Learned estimates of DFT results for materials that may not exist:

* Ba2Ca6Se12Ta3V (P2_1/m): ML-r2SCAN+rVV10 elastic constant (C33) 101 GPa
* AgAu2Pt5Sc (R3m): ML-r2SCAN elastic constant (C33) 281 GPa
* Al4Ni2V (R-3m): ML-r2SCAN elastic constant (C33) 293 GPa
* Hf5Zn4Ga (R3c): ML-r2SCAN elastic constant (C33) 205 GPa